Ac₂CdMnO₆ in C2/m, No. 12 | ML-r²SCAN+U | Young modulus 118 GPa